Rough figures, taken from calculations and perturbed at random.

The short answer is that the approximate PBE0 pairing energy (positive = bound) for (B_{Mg}-F_{O})• formed from B_{Mg}× + F_{O}• for B on Mg's site next to F on O's site in MgO (Fm-3m) (remark: B_Mg–F_O can rearrange into a lower defect) is about 0.9 eV.
With exchange and correlation described by approximate hybrid DFT (HSE06), the pairing energy (positive = bound) for Fermi level at the host's own trapped hole's level for a Be–Mg defect pair (BeGa–MgGa) in beta-Ga₂O₃ (remark: the host may rearrange around Be_Ga–Mg_Ga(+1)) is about 0.82 eV.
What does approximate hybrid DFT (HSE06) give for the pairing energy (positive = bound) for Fermi energy at mid-gap of a P–Y defect pair (PGe–YGe) in alpha-quartz GeO₂ (remark: Y_Ge can rearrange into a lower defect)? about 1.02 eV.
For reference, the approximate hybrid DFT (HSE06) pairing energy (positive = bound) for Fermi energy at mid-gap for a W–vacancy defect pair (WIn–VIn) in InGaZnO₄ (P2/m, monoclinic, alloy in an ordered configuration) (remark: W_In(+3) may not be converged) is about 4.03 eV.
For P on N's site next to Si on Ga's site in wurtzite GaN (P63mc), we find the approximate DFT (r2SCAN) pairing energy (positive = bound) for (P_{N}-Si_{Ga})• formed from P_{N}× + Si_{Ga}• to be -0.48 eV.
For a F–vacancy defect pair (FO–VN) in Si₂N₂O (Cmc2₁, orthorhombic) (remark: F_O–v_N can rearrange into a lower defect; v_N can rearrange into a lower defect), approximate DFT (r2SCAN) gives the pairing energy (positive = bound) for (F_{O}-V_{N})•• formed from F_{O}• + V_{N}• as about -0.4 eV.
For a system consisting of a Sb–Se defect pair (SbSi–SeSi) in diamond cubic Si, the approximate hybrid DFT (HSE06) pairing energy (positive = bound) for (Sb_{Si}-Se_{Si})× formed from Sb_{Si}• + Se_{Si}× + e⁻ is 0.7 eV.
Question: For an Al–La defect pair (AlZr–LaZr) in monoclinic ZrO₂ (remark: the host may rearrange around Al_Zr–La_Zr(0)), what is the pairing energy (positive = bound) for (Al_{Zr}-La_{Zr})× formed from Al_{Zr}× + La_{Zr}× in approximate PBE0? Answer: 1.75 eV.
What does approximate PBE0 give for the pairing energy (positive = bound) for (B_{Si}-Hᵢ)• formed from B_{Si}× + Hᵢ• of a B–H defect pair (B_{Si}–Hᵢ) in hafnon (HfSiO₄)? 0.50 eV.
For a Li–Ti defect pair (LiAl–TiAl) in 2H-AlN, approximate DFT (r2SCAN) gives the pairing energy (positive = bound) for (Li_{Al}-Ti_{Al})′ formed from Li_{Al}′′ + Ti_{Al}• as 1.7 eV.
Evaluating the pairing energy (positive = bound) for (Si_{Al}-V_{O})′ formed from Si_{Al}′ + V_{O}× for a Si–vacancy defect pair (SiAl–VO) in α-Al₂O₃ (R3̄c, rhombohedral) (remark: Si_Al–v_O can rearrange into a lower defect) with approximate hybrid DFT (HSE06) gives about 1.82 eV.
Note that the approximate DFT (r2SCAN) pairing energy (positive = bound) for (B_{Si}-P_{Si})′′ formed from B_{Si}′ + P_{Si}′ for B on Si's site next to P on Si's site in α-quartz SiO2 (P3221) (remark: the host may rearrange around B_Si–P_Si(-2)) is about 0.2 eV.
The short answer is that the approximate DFT (r2SCAN) pairing energy (positive = bound) for (Ge_{C}-Mg_{C})′ formed from Ge_{C}× + Mg_{C}′ for a Ge–Mg defect pair (GeC–MgC) in C (Fd3̄m, cubic) is 0.34 eV.
For the pairing energy (positive = bound) for Fermi energy at mid-gap of B on Si's site next to O on N's site in Si2N2O (Cmc21), approximate hybrid DFT (HSE06) yields 1.85 eV.
The predicted pairing energy (positive = bound) for (B_{Si}-Be_{Si})′′ formed from B_{Si}′ + Be_{Si}′ for a B–Be defect pair (BSi–BeSi) in 4H-SiC (P6₃mc, hexagonal), using approximate hybrid DFT (HSE06), is 0.1 eV.
The approximate PBE0 value of the pairing energy (positive = bound) for (Al_{Zr}-Si_{Zr})• formed from Al_{Zr}× + Si_{Zr}• for an Al–Si defect pair (AlZr–SiZr) in monoclinic ZrO₂ (remark: the host may rearrange around Al_Zr–Si_Zr(+1)) is 0.83 eV.
